Estimates for ideal, clean interfaces

According to ML-predicted r2SCAN+rVV10, Na (100) on BaZnF₄ (010) (remark: this method failed a lab check: work of separation) has a work of separation per unit area of 0.5 J/m2. At the ML-predicted r2SCAN+rVV10 level, Fm-3m Cu(111) on P-3m1 SrMg2As2(0001) (remark: this method failed a lab check: work of separation) shows a work of separation per unit area of 1.4 J/m2.